# Properties predicted by machine learning for materials that may not exist (not simulated directly)

ML-r2SCAN predicts that ZrInPt2 (P4/mmm) has an estimated band gap of 0.00 eV.
ML-r2SCAN+rVV10 predicts that Cs4K2Sc2TlBr3Cl10 (P-1) has an estimated band gap of 3.85 eV.